None of the values below was calculated or measured; each is a machine-learned estimate of what the named method would yield. Some random noise has been added.

Surrogate r2SCAN predicts the relaxed work of separation for an interface holding 11.2 B atoms per square nanometre between Mo(110) and rock salt-type ZrC(110) (remark: not checked against measurements) to be 3.96 J/m².
The entry for the vacancy-dopant cluster GaP2V in Si (remark: all defects neutral) records the surrogate HSE06 cumulative binding energy as 4.7 eV.
With the surrogate HSE06 functional, the neutral complex binding energy for Br at a site normally held by N immediately neighbouring Cr at an interstitial site in β-Si3N4 works out to -0.27 eV.
For a film of TiN(001) on Ti-ended Ti2AlC(0001) (211 MAX structure) with S at 10.3 atoms per nm² at the interface (remark: this method has passed no lab check, and failed one on pairs that react), surrogate r2SCAN+rVV10 gives the impurity-modified work of separation as 1.6 J/m².
In the surrogate HSE06 description of the defect in Si made by adding one Cl atom in an interstitial position to a vacancy decorated with one S on adjacent substitutional sites, the sequential binding energy (energy with which the preformed neutral cluster holds one further neutral interstitial) is 3.66 eV.
Property: binding energy; system: a single Cd atom replacing W with an extra Ta atom on the monolayer as its nearest neighbour in monolayer WSe2 (remark: all defects neutral); surrogate HSE06 value: about 5.1 eV.
